Neural-network predictions for materials that may not exist (not calculations).

barium stannate–lanthanum yttrium oxide heterointerface (substrate: SrTiO3(001)) by an ML model of a dielectric-dependent hybrid + spin-orbit coupling (remark: this method failed a lab check) → electron barrier from the first layer into the second 3.84 eV
β-Al0.5In0.25Ga1.25O3–β-AlGaO3 heterointerface (substrate: β-Al0.75Ga1.25O3(010)) by an ML model of a dielectric-dependent hybrid + spin-orbit coupling (remark: this method failed a lab check) → electron barrier from the first layer into the second 0.95 eV
strontium stannate–SrZr0.5Hf0.5O3 heterointerface (substrate: PbSnO3(001)) by an ML model of a dielectric-dependent hybrid + spin-orbit coupling (remark: this method failed a lab check) → electron barrier from the first layer into the second 2.07 eV
silver niobate–K0.5Na0.5NbO3 heterointerface (substrate: LaInO3(001)) by an ML model of a dielectric-dependent hybrid + spin-orbit coupling (remark: this method failed a lab check) → electron barrier from the first layer into the second 0.04 eV